Surrogate-model predictions

compound & space group & case & theory & result \\
\hline
alpha-quartz silicon(IV) oxide & - & H at an interstitial site adjacent to a Ga dopant on a Si site & ML-predicted HSE06 hybrid DFT & pair binding energy for Fermi level in the middle of the gap (isolated defects minus complex) 1.81 eV \\
rock-salt magnesium monoxide & - & Re dopant on a Mg site adjacent to a Ge dopant on a Mg site & surrogate HSE06 hybrid DFT & pair binding energy for (Ge_Mg–Re_Mg)³⁺ formed from Ge_Mg²⁺ + Re_Mg⁺ (isolated defects minus complex) -0.64 eV \\
HfO2 (hafnium dioxide) & Pca2_1 & N at an interstitial site adjacent to F at an interstitial site & estimated HSE06 hybrid DFT & pair binding energy for (F_i–N_i)²⁺ formed from F_i⁰ + N_i²⁺ (isolated defects minus complex) 1.19 eV \\
wurtzite gallium mononitride & P6_3mc & Sr dopant on a Ga site adjacent to a Sn dopant on a Ga site & ML-estimated HSE06 hybrid DFT & pair binding energy for (Sn_Ga–Sr_Ga)⁰ formed from Sn_Ga⁺ + Sr_Ga⁻ (isolated defects minus complex) 0.4 eV \\
diamond-cubic germanium & - & substitutional O atom adjacent to a substitutional C atom & estimated HSE06 hybrid DFT & pair binding energy for (C_Ge–O_Ge)⁺ formed from C_Ge⁰ + O_Ge⁺ (isolated defects minus complex) 0.79 eV \\
rutile titanium(IV) oxide & - & N at an interstitial site adjacent to N at an interstitial site & ML-predicted HSE06 hybrid DFT & pair binding energy for Fermi level in the middle of the gap (isolated defects minus complex) 1.32 eV \\
wurtzite aluminium nitride & - & Y dopant on an Al site adjacent to a Ni dopant on an Al site & ML-estimated HSE06 hybrid DFT & pair binding energy for (Ni_Al–Y_Al)⁰ formed from Ni_Al⁰ + Y_Al⁰ (isolated defects minus complex) 0.16 eV \\
wurtzite beryllium monoxide & P6_3mc & Cl at an interstitial site adjacent to a Mo dopant on a Be site & surrogate HSE06 hybrid DFT & pair binding energy for (Mo_Be–Cl_i)⁰ formed from Mo_Be⁰ + Cl_i⁰ (isolated defects minus complex) 2.06 eV \\